A fitted model's guesses (not calculations)

* C9H10NO9Sm(021) surface (P-1): ML-r²SCAN (remark: 4f levels left out) E_vac − E_VBM 6.46 eV
* Ga4Si(111) surface (C2/m): ML-GGA-PBEsol electron work function 4.21 eV
* BaNi6MoP3 (I4/mmm): ML-r²SCAN predicted band gap Eg 0.00 eV
* BaCaAg4GeF14 (Pna2_1): ML-r²SCAN mh* 18.7 m_e
* Rb2BaCa2H8F2 (C2/m): ML-r²SCAN electron effective mass 1.05 m_e
* Sr3MnSn2O9 (Pmm2), evaluated at temperature T = 300 K: ML-r2SCAN+U phonon thermal conductivity of the isotopically pure crystal 4.0 W m-1 K-1
* film of rhombohedral ZnSnF6(01-12) on tetragonal InGaAs2(100) [zincblende (110)]: ML-r2SCAN+rVV10 with HSE06 band edges VBO (ZnSnF6 relative to InGaAs2) -5.56 eV
* Ce(111) in contact with CaF2(111): ML-r2SCAN+rVV10 with HSE06 band edges Schottky barrier height for electrons 2.20 eV
* ML GeS/VS2: ML-r2SCAN+rVV10 with HSE06 band edges (remark: this method failed a lab check) Schottky barrier height for electrons 2.09 eV
* β-Al1.5Ga0.5O3/β-Ga2O3 on β-In0.25Ga1.75O3(−201): an ML model of a dielectric-dependent hybrid with spin–orbit coupling (remark: this method failed a lab check) VBO (β-Al1.5Ga0.5O3 relative to β-Ga2O3) -0.31 eV
* Pb4CoBC2 (Amm2): ML-r²SCAN bulk modulus B0 39.6 GPa
* amorphous Hf56Si24La20 oxide: ML-r2SCAN+rVV10 (remark: a learned potential made the glass) density 7.09 g cm⁻³
* monoclinic Nb2Se3(10-1)/ferroelectric orthorhombic ZrO2(100) Schottky contact: ML-r2SCAN+rVV10 with HSE06 band edges (remark: this method failed a lab check) Schottky barrier height for electrons 1.88 eV
* Nb7V8Mo6W24 (P-62m): ML-r²SCAN bulk modulus B0 272 GPa
* amorphous As30Sb14S56: an ML model of a learned potential density 3.42 g cm⁻³
* KH4F5 (I4_1/a): ML-r²SCAN mh* 21.6 m_e
* In0.0625Ga0.9375Sb/Hg0.3125Mg0.6875S0.875Te0.125, strained to InAs (001): ML-HSE06 with spin–orbit coupling (remark: this method failed a lab check) CBO (Hg0.3125Mg0.6875S0.875Te0.125 relative to In0.0625Ga0.9375Sb) -0.31 eV
* MoTeI (F-43m): ML-r²SCAN electron effective mass 0.72 m_e
* amorphous gallium tantalum oxide (Ga0.83Ta0.17O1.67): an ML model of a learned potential density 4.94 g cm⁻³
* amorphous titanium zinc oxide (Ti0.76Zn0.24O1.76): ML-r²SCAN (remark: a learned potential made the glass) static relative permittivity 28.3
* two-layer SiS: ML-r2SCAN+rVV10 (remark: this method failed a lab check) separation energy per unit area 0.282 J m⁻²
* two-layer BiAsO3: ML-r2SCAN+rVV10 (remark: this method failed a lab check) separation energy per unit area 0.372 J m⁻²
* Ho2TeSe2(011) surface (Immm): ML-r2SCAN+rVV10 (remark: 4f levels left out) E_vac − E_VBM 5.86 eV
* AgMg2GaS4 (I-42m), N on S's site, in the growth that favours it most: ML-r2SCAN with HSE06 band edges (remark: further charges may be stable) energy of defect formation with the Fermi level at the gap centre 2.81 eV
* film of CsCl-type TlCl(110) on tetragonal Rb2HgO2(001), fit 2: ML-r2SCAN+rVV10 (remark: this method failed a lab check) work of separation per unit area 0.35 J m⁻²
* AmLa15O24 (C2), evaluated at temperature T = 300 K: ML-r²SCAN phonon thermal conductivity of the isotopically pure crystal 5.4 W m-1 K-1
* CaYAgS3(210) surface (Pnma): ML-r²SCAN surface energy σ 0.58 J m⁻²
* film of cubic CuBr(110) on cubic PbTiO3(110): ML-r2SCAN+rVV10 with HSE06 band edges VBO (CuBr relative to PbTiO3) 1.47 eV
* Na2NbSe2(01-12) surface (R3m): ML-r2SCAN+rVV10 surface energy σ 0.43 J m⁻²
* Pm-3m KZnF3(110) on I41/a SrMoO4(001): ML-r2SCAN+rVV10 with HSE06 band edges VBO (KZnF3 relative to SrMoO4) -0.51 eV
* Nb3Sb5O20 (P4): ML-r²SCAN high-frequency dielectric constant ε∞ (r2SCAN) 4.39
* BaAu3GaS4 (P3m1): ML-DD-RSH-CAM with spin-orbit coupling predicted band gap Eg 2.50 eV